Neural-network predictions for possibly hypothetical materials (not calculations).

[ML-r²SCAN+rVV10] In(101)/single-layer PtTe2 contact: unrelaxed work of separation = 0.57 J/m²
[ML-r²SCAN+rVV10] TiN(001) on MoN(0001) (δ-MoN type) (remark: this method failed a lab check): work of separation = 2.59 J/m²
[ML-HSE06 + spin-orbit coupling] Ge/SiGe (40.625% Ge) heterojunction on Ge(110) (remark: this method failed a lab check): electron barrier from the first layer into the second = -0.20 eV
[ML-r2SCAN] CaFe4O7 (space group #31): static permittivity = 10.9
[ML-r2SCAN] Mg2SnGeAs4 (space group I-4), at 300 K: isotopically pure lattice thermal conductivity = 13.4 W/(m K)
[ML-r²SCAN+rVV10 with HSE06 band edges] ZnSe(100) [F-43m] deposited on KHgF3(100) [Pm-3m]: valence offset (film less substrate) = 1.16 eV
[ML-RPBE] Nb2MnB2 (space group #127), (100)-oriented surface: adsorption energy of OH by RPBE = -1.56 eV
[ML-r²SCAN+U] K4Ti3MnVF18 (space group #102), at 300 K: isotopically pure lattice thermal conductivity = 1.05 W/(m K)